Machine-learning estimates, not calculations

| Crystal | Symmetry | System | Functional | Remark | Result |
|---|---|---|---|---|---|
| monoclinic hafnium dioxide | - | (La_{Hf}–F_{i}) defect complex | ML-estimated HSE06 hybrid DFT | shallow levels aren't counted | transition level above valence band (0/-2) 1.69 eV |
| GaN (gallium mononitride) | - | (Be_{i}–Li_{i}) defect complex | ML-predicted HSE06 hybrid DFT | - | binding energy (positive if they attract) (between neutral defects) -0.13 eV |
| baddeleyite (zirconium oxide) | - | (Mn_{Zr}–Sc_{Zr}) defect complex | ML-estimated HSE06 hybrid DFT | shallow levels aren't counted | transition level above valence band (-1/-2) 2.16 eV |
| Si2N2O | Cmc21 | Be on Si's site next to interstitial O | ML-HSE06 hybrid DFT | shallow levels aren't counted | transition level above valence band (+2/+1) 0.04 eV |
| tetragonal strontium titanium oxide | I4/mcm | (P_{Ti}–V_{Ti}) defect complex | estimated HSE06 hybrid DFT | - | binding energy (positive if they attract) (between neutral defects) 2.29 eV |
| rutile tin(IV) oxide | - | (P_{O}–H_{i}) defect complex | ML-HSE06 hybrid DFT | - | binding energy (positive if they attract) (P_O(+5) + H_i(+1) → P_O–H_i(+6)) -1.38 eV |
| Si (elemental silicon) | - | (Pd_{Si}–Fe_{i}) defect complex | ML-predicted HSE06 hybrid DFT | shallow levels aren't counted | transition level above valence band (+1/0) 0.46 eV |
| GaP (gallium monophosphide) | - | migration of the tungsten interstitial, q = +1 | ML-HSE06 hybrid DFT | - | migration barrier 1.22 eV |
| 4H-SiC | P63mc | Lu on C's site next to Sb on Si's site | estimated HSE06 hybrid DFT | - | binding energy (positive if they attract) (Lu_C(-1) + Sb_Si(+1) → Lu_C–Sb_Si(0)) 0.82 eV |
| alpha-Al2O3 | R-3c | Fe on Al's site next to Li on Al's site | surrogate HSE06 hybrid DFT | - | binding energy (positive if they attract) (between neutral defects) 1.25 eV |
| GaAs (gallium monoarsenide) | - | (S_{As}–Y_{Ga}) defect complex | ML-estimated HSE06 hybrid DFT | - | binding energy (positive if they attract) (S_As(+1) + Y_Ga(0) → S_As–Y_Ga(+1)) 0.33 eV |
| SiO2 | P3221 | Cu migration by the interstitial mechanism, α-quartz, charge 0 | ML-estimated r2SCAN meta-GGA | - | migration barrier 0.16 eV |
| InGaZnO4 (indium gallium zinc oxide) | P2/m | (Li_{Ga}–Ti_{Ga}) defect complex, compositionally ordered alloy | surrogate HSE06 hybrid DFT | shallow levels aren't counted | transition level above valence band (+1/0) 0.39 eV |
| h-boron nitride | P63/mmc | (Br_{N}–Hf_{B}) defect complex | ML-predicted HSE06 hybrid DFT | - | binding energy (positive if they attract) (Br_N(0) + Hf_B(-1) → Br_N–Hf_B(-1)) 1.64 eV |
| rock-salt titanium(IV) carbide | - | migration of the Ni_{C}–V_{C} pair | ML-estimated r2SCAN meta-GGA | - | migration barrier 4.42 eV |
| GaSb (gallium(III) antimonide) | - | migration of the phosphorus interstitial, q = +1 | ML-predicted r2SCAN meta-GGA | - | migration barrier 0.53 eV |
| cubic diamond (carbon) | - | (V_{C}–Fe_{i}) defect complex | ML-predicted HSE06 hybrid DFT | shallow levels aren't counted | transition level above valence band (0/-1) 3.04 eV |
| cubic Y2O3 | Ia-3 | As on Y's site next to In on Y's site | estimated HSE06 hybrid DFT | - | binding energy (positive if they attract) (As_Y(+2) + In_Y(0) → As_Y–In_Y(+2)) 0.38 eV |
| α-quartz germanium oxide | - | (P_{Ge}–Cl_{i}) defect complex | ML-estimated HSE06 hybrid DFT | shallow levels aren't counted | transition level below conduction band (+1/0) 2.61 eV |
| ordered Hf0.5Zr0.5O2 | Pc | (La_{Zr}–P_{O}) defect complex, compositionally ordered alloy | ML-predicted HSE06 hybrid DFT | shallow levels aren't counted | transition level above valence band (+4/+2) 2.22 eV |
| beta-gallia | - | (Ca_{Ga}–Sr_{Ga}) defect complex | ML-estimated HSE06 hybrid DFT | shallow levels aren't counted | transition level above valence band (-1/-2) 1.49 eV |
| cubic indium sesquioxide | - | (As_{In}–Mg_{In}) defect complex | estimated HSE06 hybrid DFT | - | binding energy (positive if they attract) (Fermi level at mid-gap) 0.96 eV |
| orthorhombic nickel monosilicide | - | migration of the fluorine interstitial | estimated r2SCAN meta-GGA | - | migration barrier 0.55 eV |
| anatase titanium(IV) oxide | I41/amd | (Ag_{Ti}–Be_{Ti}) defect complex | estimated HSE06 hybrid DFT | shallow levels aren't counted | transition level below conduction band (-1/-3) 2.14 eV |
| ZnO (zinc monoxide) | - | migration of the Fe_{Zn}–V_{Zn} pair, q = -1 | ML-estimated r2SCAN meta-GGA | - | migration barrier 1.11 eV |